Approximate values from a learned model for real and hypothetical materials (not simulated directly):

a SiGe (18.75% Ge)/SiGe (43.75% Ge) heterostructure on Si<sub>0.5</sub>Ge<sub>0.5</sub>(001) was studied in ML-HSE06 + spin-orbit coupling (remark: this method failed a lab check), where its CBO (Si<sub>0.5625</sub>Ge<sub>0.4375</sub> − Si<sub>0.8125</sub>Ge<sub>0.1875</sub>) equals 0.24 eV.
Mn on the S site (Mn_S) in Gd3MnAlS7 (P6_3, No. 173) was studied in ML-r2SCAN+rVV10 with HSE06 band edges (remark: further charges may be stable), where its transition level ε(0/1-) measured from the VBM equals 2.04 eV.
Within ML-HSE06 + spin-orbit coupling, InAs/Al0.25Ga0.75As0.125Sb0.875 on GaSb(110) (remark: this method failed a lab check) is found to have a CBO (Al<sub>0.25</sub>Ga<sub>0.75</sub>As<sub>0.125</sub>Sb<sub>0.875</sub> − InAs) of 0.97 eV.
Bi<sub>2</sub>MgMnO<sub>6</sub> (R3, #146) was studied in ML-r2SCAN+U and HSE06, where its ε<sub>s</sub> equals 38.7.
Within ML-r²SCAN, Mn3Ni3Al2 (R3m) is found to have a plasma frequency of 4.10 eV.
Within ML-r²SCAN, YPt2Ga (Cmcm) is found to have a bulk modulus B of 143 GPa.
BaLa3Zn2Ni10Ag (P-4m2) was studied in ML-r²SCAN, where its plasma frequency equals 2.33 eV.
A (130)-oriented surface of YI<sub>3</sub> (Cmcm, #63) (from the bulk band edges) was studied in ML-HSE06, where its E<sub>vac</sub> − E<sub>VBM</sub> equals 6.57 eV.
Within ML-r2SCAN+rVV10, Pt(001) on top of Mo<sub>2</sub>C(101) (remark: this method failed a lab check) is found to have a work of separation W<sub>sep</sub> of 4.55 J/m^2.
A (0001)-oriented surface of Bi<sub>25</sub>FeO<sub>39</sub> (R3, #146) (from the bulk band edges) was studied in ML-HSE06, where its E<sub>vac</sub> − E<sub>VBM</sub> equals 5.60 eV.
Li<sub>i</sub> in CuInSe<sub>2</sub> (I-42d, #122) was studied in ML-HSE06 (remark: further charges may be stable), where its transition level ε(1+/0) measured from the VBM equals 0.78 eV.
Within ML-r2SCAN+rVV10, C<sub>2</sub>H<sub>8</sub>NaN<sub>2</sub>O<sub>4</sub>Zr (P-1, #2) is found to have a hole mass of 12.9 m0.